Crystal	Symmetry	Method	Predicted electronic band gap [eV]
monoclinic strontium silver molybdenum oxide Sr$_2$AgMoO$_6$	P2$_1$/c	ML-HSE	1.33
Hg5Be2O7	C2	ML-HSE	2.43
monoclinic BiAlSiO$_5$	C2/c	ML-HSE	4.04
orthorhombic zinc cadmium selenide Zn$_2$CdSe$_3$	Imm2	ML-HSE	2.01
tetragonal TiGeSe	P4/nmm	ML-HSE	0.00
monoclinic ScGa$_3$TeI$_{16}$	Pc	ML-HSE	2.49
cubic francium rubidium gadolinium chloride Fr$_2$RbGdCl$_6$	Fm$\bar{3}$m	ML-HSE	6.31
Cs2Pd4U6S17	P1	ML-HSE	1.13